# Approximate values from a learned model for known or invented materials

crystal & symmetry & case & theory & result \\
\hline
Ni$_{3}$SO$_{6}$ & Cccm, No. 66 & - & ML-r²SCAN+U & estimated direct gap E$_{g}$^dir 3.2 eV \\
C3H15Cl3MnNO3Re & P21 & - & ML-r²SCAN+rVV10 & θ$_{Debye}$ 264 K \\
CePa$_{3}$O$_{8}$ & R$\bar{3}$m, No. 166 & - & ML-r2SCAN & net magnetization 0.19 T \\
SrAu2RhIn & I-4m2 & - & ML-r2SCAN & second-order elastic constant C$_{44}$ 24 GPa \\
NiFeSbO$_{4}$Cl$_{2}$ & Pm, No. 6 & - & ML-r²SCAN+U & energy difference from the first conduction band to the next with the same spin 0.0 eV \\
Na$_{3}$Sr$_{2}$PaSe$_{6}$ & C2/m, No. 12 & - & ML-r²SCAN + spin-orbit coupling & r2SCAN+SOC band gap 1.8 eV \\
V5MoGeSi & Pmm2 & - & ML-r2SCAN & ε$_{2}$^inter(3 eV) 22 \\
Y$_{4}$ScZn$_{5}$ & P4/mmm, No. 123 & - & ML-r2SCAN & second-order elastic constant C$_{11}$ 101 GPa \\
ZnMo$_{12}$Si$_{23}$ & P1, No. 1 & - & ML-r2SCAN & cohesive energy per atom 5.3 eV atom⁻¹ \\
Ba$_{5}$ScAl$_{4}$ & C2/m, No. 12 & - & ML-r²SCAN+rVV10 & P-wave velocity V$_{P}$ 3.0 km s⁻¹ \\
BaPd$_{2}$ & Fd$\bar{3}$m, No. 227 & (100) surface & ML-r2SCAN & scalar surface stress ½ Tr f (positive if tensile) 1.2 N/m \\
InIrMg$_{3}$ & I4mm, No. 107 & - & ML-r2SCAN & DOS at the Fermi level (SOC included) 0.40 per eV per atom \\
As2LaTe5Se & Cm & - & ML-r²SCAN+rVV10 & Young's modulus E 32 GPa \\
BaAs$_{3}$ & C2/m, No. 12 & - & ML-HSE06 & estimated direct gap E$_{g}$^dir 0.8 eV \\
NbRh$_{2}$Si & P4/mmm, No. 123 & - & ML-r2SCAN & T$_{vis}$ of a 10 nm film 18 % \\
Tm2ZnC & R3m & - & ML-r2SCAN & lateral contraction ratio ν 0.29 \\